Estimates from a network trained on simulations for possibly hypothetical materials:

| Compound | Space group | Case | Functional | Result |
|---|---|---|---|---|
| (100)-oriented OAsTe surface | P2₁3 | - | ML-RPBE | hydrogen adsorption energy calculated with the RPBE functional 0.01 eV |
| (321)-oriented Hf₁₀VSb₅ surface | I422 | - | ML-DFT-r2SCAN | r2SCAN-calculated carbon adsorption energy ΔE_C 0.40 eV |
| Pd4Ni4Ta | I4/mmm | (301) surface | ML-RPBE | nitrogen adsorption energy calculated with the RPBE functional -0.19 eV |
| CoNi7Si8 | P-1 | (-111) surface | an ML model of the study of adsorption in HSE06 (starting from r²SCAN's structures) | adsorption energy E_ads of Cl at the HSE06 level -1.49 eV |
| (21-30)-oriented ErMgPb surface | P-62m | - | ML-RPBE | DFT-RPBE CO adsorption energy -1.51 eV |
| ScZn | P4/mmm | (101) surface | ML-RPBE | carbon adsorption energy calculated with the RPBE functional 1.61 eV |
| (11-1)-oriented GePd₂Zr₃ surface | P2₁/c | - | ML-RPBE | sulfur adsorption energy calculated with the RPBE functional -2.98 eV |
| (110)-oriented Ca₅Ga₆O₁₄ surface | Cmc2₁ | - | an ML model of the study of adsorption in HSE06 (starting from r²SCAN+rVV10's structures) | adsorption energy E_ads of H at the HSE06 level 0.45 eV |
| (110)-oriented AgGeO₃ surface | F-43m | - | ML-DFT-r2SCAN | r2SCAN-calculated oxygen adsorption energy ΔE_O 3.20 eV |
| Y3Co3Cu | Cmcm | (041) surface | ML-RPBE | chlorine adsorption energy calculated with the RPBE functional -2.58 eV |
| (01-15)-oriented Mo₆Fe₇ μ phase surface | - | - | ML-RPBE | hydrogen adsorption energy calculated with the RPBE functional -0.73 eV |
| (110)-oriented SrLu₂O₄ surface | Cmcm | - | ML-RPBE | oxygen adsorption energy calculated with the RPBE functional 1.75 eV |
| (110)-oriented Y₅Bi₂Sb₂ surface | Cmce | - | ML-RPBE | DFT-RPBE CH₃ adsorption energy 0.02 eV |
| (001)-oriented ZnRuP surface | P4/nmm | - | an ML model of the study of adsorption in HSE06 (starting from r²SCAN's structures) | adsorption energy E_ads of F at the HSE06 level -0.84 eV |
| (0001)-oriented Mg₃B₄N surface | R-3m | - | ML-RPBE | hydrogen adsorption energy calculated with the RPBE functional -0.58 eV |
| CaGa6Au6 | Immm | (001) surface | ML-RPBE | DFT-RPBE CO adsorption energy -0.26 eV |